- AgCs2AsI6 in P-1, no. 2: ML-r2SCAN+rVV10 effective mass of electrons 0.32 m₀
- β-(InxGa1−x)2O3 (x = 0.125)/β-AlInxGa1−xO3 (x = 0.25) interface grown on β-Al0.5Ga1.5O3(001): an ML model of a dielectric-dependent hybrid + SOC (remark: this method failed a lab check) valence band offset (β-In0.25Ga1.75O3 relative to β-AlIn0.25Ga0.75O3) 0.16 eV
- Cmcm NiB(010) on Fd-3m MgAl2O4(100): ML-r2SCAN+rVV10 (remark: this method failed a lab check) separation work 1.38 J m⁻²
- NaLiCa2Mn2V4P6O24(1-12) in P1, no. 1: ML-r2SCAN+U+rVV10 surface energy σ 1.01 J m⁻²